At the ML-r2SCAN+rVV10 with HSE06 band edges level, a BaZnF4(110) (Cmc2_1)/InSe(0001) (R3m) junction shows a valence offset (film less substrate) of -2.72 eV.
At the ML-DFT-r2SCAN level, the (001) CsScS2 surface in P4/nmm, #129 shows an ionization energy of 3.19 eV.
At the ML-HSE06 with spin–orbit coupling level, Si0.96875Sn0.03125/Si0.71875Ge0.28125 on Si(001) (remark: this method failed a lab check) shows a hole barrier from the first layer into the second of -0.16 eV.
According to ML-r2SCAN+rVV10, Y4SnTe2S in Imma, #74 has a shear modulus of 41.0 GPa.
According to an ML model of a learned potential, amorphous Al52Sc38Ti6As4 oxide has a density of 3.40 g/cm³.
At the ML-r2SCANh level, AlTa3N6 in Cmc21 shows a static dielectric constant of 33.3.
At the ML-DFT-r2SCAN level, RaBe2H6 in C2/c, #15 shows a hole mass of 1.34 m_e.
At the ML-r2SCAN+U level, LiScP2O7 (lithium scandium pyrophosphate) in P2_1, #4 shows a predicted band gap of 5.60 eV.
According to ML-r2SCAN with HSE06 band edges, HfRh3/Si(110), with segregated Er (remark: this method failed a lab check; 4f levels left out) has an electron barrier of 0.54 eV.
According to ML-r2SCAN+rVV10, a neutral O vacancy in SO2 in P42/mbc (O-rich) has a formation energy of 1.97 eV.
According to ML-DFT-r2SCAN, Sc18Ta3Ti6NbO48 in Amm2, #38 (remark: without LO-TO splitting) has a highest zone-center phonon frequency of 784 cm-1.
At the ML-RPBE level, the (112) surface of HfFe2SiC in Cmcm shows an adsorption energy of OH by RPBE of -1.03 eV.